Machine-learning estimates, not calculations

tetragonal dihafnium silicide (101) on a tetragonal dysprosium oxytelluride (103) substrate / ML-r2SCAN+rVV10 (remark: this method failed a lab check: work of separation) / work of separation 1.85 J/m²